# Approximate values from a learned model for known or invented materials

- Fe2SeO4 in Pnma, no. 62: ML-r²SCAN Poisson's coefficient ν 0.316
- Pb10H8Cl2MnN2 in Pban: ML-r2SCAN+rVV10 longitudinal wave velocity 2.23 km/s